Machine-learning estimates, not calculations

Within estimated HSE06, beryllium at a gallium site paired with a nitrogen atom at an interstitial site in alpha-GaN (remark: shallow levels aren't counted) is found to have a +2/+1 ionization level above the VBM of 0.87 eV.